These calculated values have been blurred a little, so none is exact

We ran approximate HSE06 on Ge at a site normally held by Si adjacent to Be substituting for Si in 4H-SiC and found that its (0/-1) level measured from the valence band maximum is 0.94 eV.
We ran approximate HSE06 on a complex of As at a site normally held by N and a single Zn atom replacing Ga at nearest-neighbour separation in wurtzite GaN (remark: As_N–Zn_Ga can rearrange into a lower defect) and found that its transition level above valence band (0/-1) is 1.44 eV.